# Predictions of a model fitted to DFT for real and hypothetical materials (not simulated directly)

BaSn(BO₃)₂ (No. 148) by ML-r2SCAN (remark: without LO-TO splitting) => highest-frequency Γ mode without LO–TO splitting 1256 cm⁻¹
glassy As₁₁Ga₁₆Te₄₈S₂₅ by ML-r²SCAN+D3 (remark: a learned potential made the glass) => formation energy -0.18 eV per atom
glassy Ge₀.₅₂Sc₀.₂₈Sr₀.₁₅Ti₀.₀₅O₁.₃₇₄N₀.₂₂₄ by ML-r2SCAN (remark: a learned potential made the glass) => formation energy -2.49 eV per atom
BaCa₅ZnCu₈Sn₂S₁₅ (No. 111), interstitial Cu (Cuᵢ) diffusion, ion charge: 1, path: the easiest by ML-r²SCAN on a learned potential's paths => diffusion energy barrier 0.18 eV
InRh₂MnO₆ (No. 146), temp. 300 K by ML-r²SCAN+U => isotope-pure lattice thermal conductivity (LTC) 14.7 W m-1 K-1
Sr₂MgAsO₆ (No. 225) by ML-r2SCAN => shear modulus G 82 GPa
BaHgO2 (Pnma), neutral O vacancy, O-rich by ML-r2SCAN => energy of formation 2.17 eV
TiNb₂O₇ (No. 8), neutral O vacancy defect (Vac_O), μ_O at the O-rich limit by ML-r2SCAN => energy of formation 4.30 eV
SmRhSe₃ (No. 62) by ML-r2SCAN => shear modulus G 42.8 GPa
Li₂Al₄C₂Se₃O (No. 156), temp. 300 K by ML-r2SCAN => isotope-pure lattice thermal conductivity (LTC) 20.2 W m-1 K-1
OsO₂ contact to 3C-SiC(110) by ML-r²SCAN with HSE06 band edges (remark: this method failed a lab check) => φBn 0.83 eV
InSbSe₃ (No. 62), (001) slab, from the bulk band edges by ML-HSE06 => E_vac − E_VBM 5.97 eV